Calculated results with some random noise added

compound & space group & system & functional & remark & result \\
\hline
β-Ga2O3 & - & complex of Ca substituting for Ga and Ti on the Ga sublattice at nearest-neighbour separation & approximate HSE06 & - & ε(+1/0) above the valence band maximum 0.29 eV \\
monoclinic ZrO2 & - & Si_Zr-F_i pair & approximate HSE06 & some electrons of Si_Zr–F_i(-3) may be the host's own; Si_Zr–F_i can rearrange into a lower defect & E(-1/-3) − E_VBM 4.56 eV \\
InGaZnO4 & P2/m & Mg on Zn's site next to a vacancy of Zn, an ordered alloy & approximate HSE06 & the host may rearrange around Mg_Zn–v_Zn(+1); a lower state of Mg_Zn–v_Zn(+1) may be missing & +1/-2 level relative to the VBM 1.21 eV \\
hexagonal BN & - & C_B-H_i complex & approximate HSE06 & - & ε(+2/0) referenced to the valence band edge 1.32 eV \\
polar orthorhombic HfO2 & - & N at an O site paired with a missing O atom & approximate HSE06 & a level of N_O–v_O may be missing & transition level above valence band (+1/0) 3.69 eV \\
SiGe, ordered as zinc blende (the real alloy is random) & - & P_Si substitution next to a missing Ge atom & approximate HSE06 & P_Si–v_Ge(-1) can rearrange into a lower defect; P_Si–v_Ge(-2) can rearrange into a lower defect & transition level above valence band (-1/-2) 0.62 eV \\
4H-SiC & P63mc & C atom at an interstitial site & approximate HSE06 & - & transition level above valence band (+2/+1) 0.82 eV \\
wurtzite GaN & P63mc & Mn_Ga-S_N pair & approximate HSE06 & - & +1/0 level relative to the VBM 0.98 eV \\
wurtzite AlN & - & nearest-neighbor pair of a vacancy on the N site and an Y atom occupying an Al site & approximate HSE06 & at or just beyond a band edge in HSE06 & transition level above valence band (-2/-3) 6.04 eV \\
HfZrO4 & Pc & nearest-neighbor pair of Y in place of one Zr atom and a La_Hf substitution, an ordered alloy & approximate HSE06 & the host may rearrange around La_Hf–Y_Zr(+1) & energy of the +1/0 transition above the valence band top 0.52 eV \\
bulk 2H-MoS2 & - & nearest-neighbor pair of a hydrogen atom at an interstitial site and tungsten at a molybdenum site & approximate HSE06 & - & 0/-1 thermodynamic level (from VBM) 0.8 eV \\